Crystal; Symmetry; Method; Shear modulus [GPa]
BaSb₃; P2₁/c; ML-r2SCAN+rVV10; 17.4
Ta₂Au₂N; P4/mnc; ML-GGA-PBEsol; 78
Ca₃Au₂; R-3; ML-r²SCAN; 13.7
Ag₂Zn₂O₃; R-3m; ML-r²SCAN; 29.0